| compound | symmetry | system | theory | result |
|---|---|---|---|---|
| triclinic Lu$_{6}$Pb$_{4}$O$_{13}$ | No. 2 | - | ML-r²SCAN shifted to the HSE06 gap | optical absorption edge at 1 μm⁻¹ (direct transitions only) 3.3 eV |
| C16I12Cl2MgN8 | P-1 | - | ML-r²SCAN+rVV10 and HSE06 | ionic dielectric constant ε$_{ion}$ 1.3 |
| triclinic BaB$_{4}$Sb$_{2}$O$_{12}$ | No. 2 | - | ML-r2SCAN | electron effective mass along c 0.7 m_e |
| Fr2PdH6 | Fm-3m | - | ML-r²SCAN with spin–orbit coupling | CB spin splitting 0 meV |
| triclinic Li$_{3}$Cs$_{3}$Si$_{5}$F$_{26}$ | No. 2 | - | ML-r²SCAN with spin–orbit coupling | r²SCAN bandgap including SOC 8.3 eV |
| orthorhombic strontium selenate (SrSeO$_{4}$) | No. 62 | (210) facet | ML-r2SCAN | mean of the two principal surface stresses (tension positive) 1.1 N/m |
| Mg (0001) bonded to β-NaFeO2-structured LiGaO$_{2}$ (100) | - | - | ML-r²SCAN+rVV10 | interfacial separation 1.7 Å |
| cubic Ir$_{6}$In$_{2}$Sc$_{3}$Y$_{4}$Ba | No. 225 | - | ML-PBEsol | magnetization M 0.00 μB/atom |